Machine-learning estimates, not calculations

According to surrogate r²SCAN+rVV10, Fm-3m Pb(110) on Fd-3m YNi2(111) has a work of interfacial separation of 2.35 J/m².
According to surrogate r²SCAN+rVV10, hexagonal CdS(10-10) grown on Sr4P2O(110) has a work of interfacial separation of 0.87 J/m².
According to surrogate r²SCAN+rVV10, TiAlN2(110) [rock salt (100)] grown on Ga(111) has a work of interfacial separation of 1.19 J/m².
At the surrogate r²SCAN+rVV10 level, GaP(111)A grown on PbI2(0001) shows a work of interfacial separation of 0.44 J/m².